Surrogate-model predictions.

Crystal & Case & Functional & Remark & Defect formation energy E^f for a mid-gap Fermi level [eV] \\
\hline
alpha-calcium fluoride & interstitial H, under the most favorable growth conditions for the defect & ML-r2SCAN with HSE06 band edges & further charges may be stable & 1.91 \\